Surrogate-model predictions for materials that may not exist (not calculations):

Calculations on Ba2ScDyTe5 (space group Cmc21, orthorhombic) with ML-r²SCAN+rVV10 yield an effective mass of holes of 0.60 m0.
Calculations on CaLaMnSnO6 (space group P1) with ML-r²SCAN+U yield an effective mass of holes of 1.48 m0.
Calculations on NaPdSbO4 (space group Imma, orthorhombic) with ML-r²SCAN yield an effective mass of holes of 2.23 m0.
Calculations on C6H14N2O9 (space group C2/c, monoclinic) with ML-r²SCAN+rVV10 yield an effective mass of holes of 12.3 m0.